Surrogate-model predictions

| Crystal | Symmetry | System | Theory | Remark | Result |
|---|---|---|---|---|---|
| rhombohedral LaAlO3 | R-3c | Ti replacing a La atom beside Ge in place of one La atom | ML-estimated HSE06 | - | binding energy of the complex formed via Ge_La(+1) + Ti_La(+2) → Ge_La–Ti_La(+3) 0.25 eV |
| Sc2O3 | - | +2 state of substitutional S on the O sublattice diffusing with a O vacancy, bixbyite | ML-estimated r2SCAN | - | migration energy 1.8 eV |
| ZrO2 | - | C atom at an interstitial site, q = +2, tetragonal | ML-estimated r2SCAN | - | migration barrier 1.2 eV |
| rutile GeO2 | - | C on O's site next to Mg on Ge's site | estimated HSE06 | shallow levels aren't counted | thermodynamic 0/-2 level above the valence band 2.99 eV |
| monoclinic Ga2O3 | - | V_Ga vacancy paired with interstitial Cu | ML-HSE06 | shallow levels aren't counted | +1/0 ionization level above the VBM 1.15 eV |
| Ge | Fd-3m | interstitial Mn carrying total charge +1, diamond-cubic | surrogate HSE06 | - | migration barrier 0.37 eV |
| bixbyite Y2O3 | - | N occupying one O site immediately neighbouring an interstitial Fe atom | estimated HSE06 | - | binding energy (positive if they attract) (N_O(0) + Fe_i(+1) → N_O–Fe_i(+1)) 1.22 eV |
| polar orthorhombic HfO₂ | Pca2₁ | C substituting for O paired with a vanadium interstitial | estimated HSE06 | shallow levels aren't counted | transition level ε(-4/-5) measured from the VBM 6.06 eV |
| zinc-blende AlAs | F-43m | single Cl atom replacing As immediately neighbouring a single O interstitial | ML-HSE06 | - | neutral-state association energy 0.57 eV |
| rock-salt MgO | - | substitutional Sn on the Mg site paired with the Cl_O substitutional defect at nearest-neighbour distance | ML-predicted HSE06 | - | pair binding energy for a Fermi level at the conduction band's bottom 1.01 eV |
| silicon | - | Pt on Si's site next to interstitial Ni | ML-HSE06 | - | binding energy (positive if they attract) (Pt_Si(-1) + Ni_i(0) → Pt_Si–Ni_i(-1)) 0.55 eV |
| wurtzite GaN | - | Ag atom occupying a Ga site next to Y replacing a Ga atom | ML-predicted HSE06 | - | pair binding energy for a Fermi level at the valence band's top 0.05 eV |
| Al | Fm-3m | Ga(Al) diffusing via V(Al), fcc | surrogate r2SCAN | - | hopping barrier for long-range diffusion 0.87 eV |
| rutile SnO2 | - | nearest-neighbour configuration of substitutional Sc on the Sn site and the Mg-on-Sn substitution | ML-estimated HSE06 | - | stabilization energy of the pair in Mg_Sn(0) + Sc_Sn(-1) → Mg_Sn–Sc_Sn(-1) 0.85 eV |
| rutile TiO2 | P42/mnm | Ag_Ti-H_i complex | ML-estimated HSE06 | shallow levels aren't counted | +2/+1 level relative to the VBM 0.22 eV |
| YF3 | Pnma | S migration by the interstitial mechanism, orthorhombic, charge 0 | ML-estimated r2SCAN | - | migration barrier 0.6 eV |
| 2H-WSe2 | - | Mg on W's site next to interstitial Co | ML-estimated HSE06 | shallow levels aren't counted | energy of the +1/0 transition above the valence band top 0.04 eV |
| zinc-blende GaAs | - | nearest-neighbour configuration of a single Mo atom replacing Ga and the Ga_As substitutional defect | ML-estimated HSE06 | - | neutral-state association energy 1.87 eV |
| Ta | - | O on the Ta site paired with a Ta vacancy, bcc | ML-r2SCAN | - | rate-limiting migration barrier 1.04 eV |
| 2H-MoS2 | P63/mmc | Li occupying one Mo site next to Mg substituting for Mo | ML-estimated HSE06 | - | defect-pair binding energy for Li_Mo(-1) + Mg_Mo(-1) → Li_Mo–Mg_Mo(-2) 1.13 eV |
| 3C-SiC | - | +2 state of interstitial As | ML-predicted r2SCAN | - | migration barrier 2.8 eV |
| zinc-blende ZnSe | - | Pd_i^+1 | ML-predicted r2SCAN | - | hopping barrier for long-range diffusion 0.23 eV |
| alpha-quartz SiO2 | P3221 | Y substituting for Si and the Re_Si substitutional defect side by side | estimated HSE06 | - | E_B (neutral) 3.73 eV |
| hexagonal BN | - | nearest-neighbour pair of substitutional F on the N site and substitutional Ga on the B site | ML-HSE06 | shallow levels aren't counted | +2/+1 level relative to the VBM 1.7 eV |